# A fitted model's guesses for real and hypothetical materials (not calculations)

ML-DD-RSH-CAM run on monoclinic LuTaO4 (P2/c), W_Ta (remark: further charges may be stable) finished: acceptor ionization energy (0/−) = 5.15 eV
ML-DD-RSH-CAM run on monoclinic K2Mo3Se18 (P21), V_Se (remark: further charges may be stable) finished: acceptor ionization energy (0/−) = 1.65 eV
ML-HSE06 hybrid DFT run on monoclinic Al2TeS2 (Cc), P_S (remark: further charges may be stable) finished: acceptor ionization energy (0/−) = 0.86 eV
ML-DD-RSH-CAM run on tetragonal ZnAs2 (P41212), Ge_As (remark: further charges may be stable) finished: acceptor ionization energy (0/−) = 0.45 eV
ML-HSE06 hybrid DFT run on monoclinic MgTa3O8 (P21/c), Ta_i (remark: further charges may be stable) finished: acceptor ionization energy (0/−) = 1.23 eV
ML-HSE06 hybrid DFT run on monoclinic BaU2TeO9 (P21), Cu_i (remark: further charges may be stable) finished: acceptor ionization energy (0/−) = 3.34 eV
ML-HSE06 hybrid DFT run on Ti2Pt2SnSi (Pm), Al on Si's site (remark: further charges may be stable) finished: acceptor ionization energy (0/−) = 0.02 eV
ML-HSE06 hybrid DFT run on monoclinic Au2B2Se3S (C2), Be_B (remark: further charges may be stable) finished: acceptor ionization energy (0/−) = 0.00 eV
ML-DD-RSH-CAM run on monoclinic BaAs2 (P21/c), Ge_As (remark: further charges may be stable) finished: acceptor ionization energy (0/−) = 0.43 eV
ML-HSE06 hybrid DFT run on CuScO₂ (copper scandium oxide) (R3̄m), substitutional Nd on the Cu site (remark: further charges may be stable; 4f levels left out) finished: acceptor ionization energy (0/−) = 3.04 eV
ML-r2SCAN with HSE06 band edges run on monoclinic BaY4Si5O17 (P21/m), Mg_Y (remark: further charges may be stable) finished: acceptor ionization energy (0/−) = 1.71 eV
ML-r2SCAN with HSE06 band edges run on orthorhombic BaSr3O4 (Cmmm), Ag_Sr (remark: further charges may be stable) finished: acceptor ionization energy (0/−) = 1.31 eV
ML-HSE06 hybrid DFT run on BAs (F-43m), interstitial B (remark: further charges may be stable) finished: acceptor ionization energy (0/−) = 1.15 eV
ML-r2SCAN with HSE06 band edges run on tetragonal BeSnAs2 (I-42d), Sn_As (remark: further charges may be stable) finished: acceptor ionization energy (0/−) = 0.55 eV
ML-r2SCAN with HSE06 band edges run on orthorhombic Cu2HgSiSe2S2 (Fmm2), Li_Hg (remark: further charges may be stable) finished: acceptor ionization energy (0/−) = 0.04 eV
ML-HSE06 hybrid DFT run on hexagonal La3CuSnSe7 (P63), Nb_Sn (remark: further charges may be stable) finished: acceptor ionization energy (0/−) = 1.58 eV
ML-r2SCAN with HSE06 band edges run on RhSbO3 (Pnma), Sb on O's site (remark: further charges may be stable) finished: acceptor ionization energy (0/−) = 0.93 eV
ML-HSE06 hybrid DFT run on double perovskite Cs2NaErCl6, Cl_i (remark: further charges may be stable; 4f levels left out) finished: acceptor ionization energy (0/−) = 2.09 eV
ML-DD-RSH-CAM run on tetragonal SrS3 (P-421m), P_S (remark: further charges may be stable) finished: acceptor ionization energy (0/−) = 1.34 eV
ML-r2SCAN with HSE06 band edges run on hexagonal Y3CuGeSe7 (P63), Mg_Y (remark: further charges may be stable) finished: acceptor ionization energy (0/−) = 0.39 eV
ML-HSE06 hybrid DFT run on rhombohedral AgScO2 (R-3m), S_O (remark: further charges may be stable) finished: acceptor ionization energy (0/−) = 3.53 eV
ML-r2SCAN with HSE06 band edges run on triclinic CsAcGa2SnS8 (P-1), Ac_i (remark: further charges may be stable) finished: acceptor ionization energy (0/−) = 2.19 eV
ML-r2SCAN with HSE06 band edges run on tetragonal BaLa2PtO5 (P4/mbm), K_Ba (remark: further charges may be stable) finished: acceptor ionization energy (0/−) = 0.52 eV
ML-HSE06 hybrid DFT run on BaSe (Fm-3m), N on Se's site (remark: further charges may be stable) finished: acceptor ionization energy (0/−) = 1.81 eV